BiI3 (bismuth triiodide) [R-3], (01-12)-oriented surface, from the bulk band edges by ML-HSE06 -> ionization potential 6.80 eV
Ba5GeBi2 [Pnma], (100)-oriented surface, from the bulk band edges by ML-r²SCAN+rVV10 -> ionization potential 2.21 eV
SrF2 (strontium fluoride) [Fm-3m], (331)-oriented surface, from the bulk band edges by ML-HSE06 -> ionization potential 8.74 eV
HgAg2CaGeSe6 [Iba2], (010)-oriented surface, from the bulk band edges by ML-HSE06 -> ionization potential 5.72 eV
Tl3Sr7Ba14F47 [Immm], (101)-oriented surface, from the bulk band edges by ML-r2SCAN -> ionization potential 5.83 eV
VS [Pmmn], (101) surface, from the bulk band edges by ML-HSE06 -> ionization potential 4.67 eV
Co2Lu2O7 [Fd-3m], (100)-oriented surface, from the bulk band edges by ML-HSE06 -> ionization potential 6.73 eV
LiCd2AlS4 [I-42m], (101) surface, from the bulk band edges by ML-r2SCAN -> ionization potential 6.53 eV
V5Tl3O14 [P31m], (10-11)-oriented surface, from the bulk band edges by ML-HSE06 -> ionization potential 7.79 eV
BaZrP2O8 [C2/m], (101)-oriented surface, from the bulk band edges by ML-HSE06 -> ionization potential 8.61 eV
Zn21Mg3Se16S8 [Cc], (010)-oriented surface, from the bulk band edges by ML-HSE06 -> ionization potential 6.43 eV
CdO (cadmium oxide) [P6_3mc], (11-20)-oriented surface, from the bulk band edges by ML-r2SCAN -> ionization potential 5.84 eV
SnTi3O8 [P2/m], (010)-oriented surface, from the bulk band edges by ML-HSE06 -> ionization potential 8.57 eV
AgGaS2 (silver thiogallate) [I-42d], (102)-oriented surface, from the bulk band edges by ML-HSE06 -> ionization potential 6.56 eV
YOCl [P4/nmm], (201) surface, from the bulk band edges by ML-r²SCAN+rVV10 -> ionization potential 7.04 eV
ScP2O2N3 [P2_1/c], (121)-oriented surface, from the bulk band edges by ML-r2SCAN -> ionization potential 6.65 eV